Output of a DFT surrogate for known or invented materials (not simulated directly).

FrBiCl4 [No. 190] / ML-r²SCAN shifted to the HSE06 gap + spin-orbit coupling / energy at which direct absorption first reaches 10 per micrometre 3.43 eV